Machine-learning estimates for real and hypothetical materials:

[ML-DD-RSH-CAM] barium indium selenide BaIn2Se4 (Fddd, #70), antisite In on the Ba sublattice (InBa) (remark: further charges may be stable): trap level Et − Ev (0/-1) = 1.64 eV